Learned estimates of DFT results for possibly hypothetical materials.

Task: estimate the ML-r2SCAN+rVV10 with HSE06 band edges result for GaP(111)B covered by TiH2(112) (remark: this method failed a lab check).
Answer: n-type Schottky barrier height 1.3 eV

Task: estimate the ML-r2SCAN result for Ba in W at 800 K.
Answer: free energy change per solute atom on segregation from the bulk to grain boundaries -3.1 eV

Task: estimate the ML-r2SCAN result for Zr2Te (zirconium telluride) (space group I41/amd, tetragonal).
Answer: room-temperature resistivity 70 μΩ·cm

Q: What does ML-r2SCAN+rVV10 give for melt-quenched amorphous 85Sc2O3-8Y2O3-7Al2O3 (mol%) (remark: a learned potential made the glass)?
A: The Young's modulus (Y) is 137 GPa.